Estimated by a model fitted to DFT

ML-estimated r²SCAN+rVV10 predicts that tetragonal Cr5B3(001) with a CsCl-type TbZn(100) overlayer has a work of separation per unit area of 4.3 J m⁻². ML-estimated r²SCAN+rVV10 gives cubic ZnS(100) with a rhombohedral LiCoO2(10-14) overlayer a work of separation per unit area of 1 J m⁻². ML-estimated r²SCAN+rVV10 gives R-3c Ti2O3(01-12) on C2/c SnNb2O6(100) (remark: this method failed a lab check: work of separation) a work of separation per unit area of 1 J m⁻². ML-estimated r²SCAN+rVV10 predicts that orthorhombic LiB3O5(100) with a hexagonal WB2(0001) overlayer (remark: this method failed a lab check: work of separation) has a work of separation per unit area of 1.3 J m⁻². ML-estimated r²SCAN+rVV10 gives Be(0001) bonded to CoSi2(111) (remark: this method has passed no lab check, and failed one on pairs that react) an interface separation energy of 2.6 J m⁻². ML-estimated r²SCAN+rVV10 predicts that monoclinic Cu2GeSe3(010) with a tetragonal MnPd(110) overlayer (remark: this method failed a lab check: work of separation) has a work of separation per unit area of 1.8 J m⁻². ML-estimated r²SCAN+rVV10 predicts that Be(0001) on SrMoO3(110) (cubic perovskite structure) (remark: this method has passed no lab check, and failed one on pairs that react) has an interface separation energy of 2.1 J m⁻². ML-estimated r²SCAN+rVV10 predicts that cubic KMgF3(100) with a tetragonal CoPt(100) overlayer (remark: this method failed a lab check: work of separation) has a work of separation per unit area of 0.9 J m⁻². ML-estimated r²SCAN+rVV10 gives P63/mmc Cd(10-11) on F-43m BN(110) (remark: this method failed a lab check: work of separation) a work of separation per unit area of 0.5 J m⁻². ML-estimated r²SCAN+rVV10 predicts that Ti(0001) bonded to Sn-terminated CaSnO3(010) (remark: this method failed a lab check: a work of adhesion's change between two substrates) has an interface separation energy of 5.4 J m⁻². ML-estimated r²SCAN+rVV10 gives tetragonal YSi2(001) with a hexagonal Ru(0001) overlayer a work of separation per unit area of 4.2 J m⁻². ML-estimated r²SCAN+rVV10 predicts that Pm-3m HoMg(100) on P4/mmm TiAl(101) has a work of separation per unit area of 2.6 J m⁻². ML-estimated r²SCAN+rVV10 gives orthorhombic SrSn(111) with a bcc Cr(100) overlayer a work of separation per unit area of 1.6 J m⁻². ML-estimated r²SCAN+rVV10 gives hexagonal MnTe(10-12) with a rhombohedral RbSmO2(10-14) overlayer a work of separation per unit area of 0.6 J m⁻². ML-estimated r²SCAN+rVV10 gives cubic SrTl(100) with a C15 NdMg2(100) overlayer a work of separation per unit area of 1.6 J m⁻². ML-estimated r²SCAN+rVV10 predicts that chalcopyrite CuAlTe2(110) with a tetragonal V3B2(201) overlayer (remark: this method failed a lab check: work of separation) has a work of separation per unit area of 2.2 J m⁻². ML-estimated r²SCAN+rVV10 predicts that tetragonal Ta2B(101) with a cubic CoSi2(111) overlayer has a work of separation per unit area of 4.2 J m⁻². ML-estimated r²SCAN+rVV10 gives tetragonal SrO2(001) with an anti-ThCr2Si2-type Gd2BiO2(001) overlayer (remark: this method failed a lab check: work of separation) a work of separation per unit area of 4.4 J m⁻². ML-estimated r²SCAN+rVV10 predicts that R-3m CuAlO2(01-12) on P21/c SrBiO3(010) has a work of separation per unit area of 1.6 J m⁻². ML-estimated r²SCAN+rVV10 gives tetragonal WSi2(101) with a hexagonal YCu5(10-10) overlayer a work of separation per unit area of 2.9 J m⁻². ML-estimated r²SCAN+rVV10 gives Zn(0001) on WSi-ended W5Si3(110) (W5Si3 structure) (remark: this method has passed no lab check, and failed one on pairs that react) an interface separation energy of 3.1 J m⁻². ML-estimated r²SCAN+rVV10 gives orthorhombic LaScO3(100) with a tetragonal MoSi2(001) overlayer (remark: this method failed a lab check: work of separation) a work of separation per unit area of 1.9 J m⁻². ML-estimated r²SCAN+rVV10 predicts that Fm-3m Au(100) on Pm-3m Cu3Au(110) has a work of separation per unit area of 3 J m⁻². ML-estimated r²SCAN+rVV10 predicts that Ir(001) bonded to MgTiO3(10−14) (remark: this method failed a lab check: a work of adhesion's change between two substrates) has an interface separation energy of 1.3 J m⁻². ML-estimated r²SCAN+rVV10 predicts that F-43m ZnSe(110) on P63/mmc CuScO2(10-10) has a work of separation per unit area of 0.4 J m⁻². ML-estimated r²SCAN+rVV10 gives rhombohedral Bi(0001) with a pyrite-type PdSb2(111) overlayer a work of separation per unit area of 1.2 J m⁻². ML-estimated r²SCAN+rVV10 predicts that hexagonal ZnO(11-20) with a trigonal TiS2(0001) overlayer has a work of separation per unit area of 0.4 J m⁻². ML-estimated r²SCAN+rVV10 gives orthorhombic Mo2C(111) with a fcc Cu(111) overlayer a work of separation per unit area of 3.4 J m⁻². ML-estimated r²SCAN+rVV10 gives Fm-3m Cu(111) on I-42m V3S(100) a work of separation per unit area of 2.9 J m⁻². ML-estimated r²SCAN+rVV10 gives tetragonal Sn(110) with a TiSi2(001) [Fddd] overlayer a work of separation per unit area of 1.8 J m⁻². ML-estimated r²SCAN+rVV10 gives Ca(001) bonded to LaGaO3(120) (remark: this method failed a lab check: a work of adhesion's change between two substrates) an interface separation energy of 1.8 J m⁻². ML-estimated r²SCAN+rVV10 predicts that tetragonal ZrS(001) with a cubic TiW(100) [bcc (100)] overlayer has a work of separation per unit area of 2.3 J m⁻².